Estimates only: a machine-learned model predicted what each named method would give, and no value below is a calculation or measurement. Some random noise has been added.

Checked the estimated HSE06 neutral-pair binding energy (positive when the pair is more stable than its separate neutral parts) for interstitial B and a single Ta interstitial side by side in SiGe (F-43m) and got about 1.8 eV.
Estimated r2SCAN+rVV10 work of separation after relaxation for the Ag(111)/TiN(110) (rock salt structure) interface after the addition of 0.70 ML of B (remark: this method has passed no lab check, and failed one on pairs that react): 2.24 J/m2.
The entry for the ZrMo2 (relaxed from COD 1522745)/Si(001) interface with As on a host lattice site (remark: an idealized interface) records the estimated r2SCAN minimum segregation energy (interface minus semiconductor interior, at the most favourable site) as -1.4 eV.
The entry for a substitutional Bi atom at the interface of SiGe(110) with an overlayer of CoSi (remark: an idealized interface) records the estimated r2SCAN bulk-to-interface transfer energy (dopant energy at the best interface site minus that in the semiconductor) as about -0.8 eV.
For reference, the estimated r2SCAN segregation energy (minimum dopant energy over interface sites minus its energy within the semiconductor) for Fe at an interstitial site at the interface that Si(001) forms with amorphous SnO2 (remark: an idealized interface; a learned potential made the glass) is -0.2 eV.
For the defect binding energy (pair and separate parts all uncharged, positive means bound) of the Zn vacancy paired with substitutional Sb on the Zn site at nearest-neighbour distance in wurtzite ZnO, estimated HSE06 yields about 3.7 eV.
The entry for Sb on the C sublattice adjacent to the N-on-C substitution in 4H-SiC records the estimated HSE06 association energy (energy released on pairing, with all species neutral) as 1.5 eV.
The segregation energy that estimated r2SCAN assigns to interstitial Ag where PtIn2 meets Ge(001) (remark: an idealized interface) is -1.9 eV.
The estimated r2SCAN result for the film-substrate work of separation (including relaxation, with the impurity remaining on the surface where it is more stable) of Ta3N5(011) (pseudobrookite structure) coated with Au(111), with 2/3 ML of C at the boundary (remark: not checked against measurements) is 0.46 J/m2.
For Si containing Sn on a host lattice site and the F-on-Si substitution as nearest neighbours (remark: all defects neutral), we find the estimated HSE06 defect-pair binding energy to be about 1.4 eV.
The estimated r2SCAN relaxed separation work (lower of the values for leaving the impurity on the film or on the substrate) for the Na(110)-on-CrB-type TaB(111) interface carrying S at 2.5 atoms per nm² (remark: not checked against measurements) is about 1.3 J/m².
Within the estimated r2SCAN approximation, the relaxed film-substrate work of separation for Ta(110) in contact with Ti5Si3(10-10) (Mn5Si3 structure) across an interface containing C impurities at 9.2e14 cm⁻² (remark: not checked against measurements) takes the value 3.6 J/m².
